Within ML-r²SCAN+rVV10 with HSE06 band edges, the bismuth telluride (0001) [R$\bar{3}$m]/tin disulfide (0001) [P$\bar{3}$m1] heterointerface is found to have an E$_v$(Bi$_2$Te$_3$) - E$_v$(SnS$_2$) of 1.8 eV.